Estimates, from a fitted model

ML-estimated highest phonon frequency [cm⁻¹]
GeO₀.₉Se₁.₁ | 780
Na₄CdP₂ | 340
NdNb₅O₁₄ | 930
Fe₄Ta₂Te₉ [No. 165] | 240
NiGe₆ [No. 63] | 260
Sr2Fe0.2Ni0.8Te0.91O6 | 750
Cs₂MnCl | 190
Eu₂N₅ClO₉ | 1600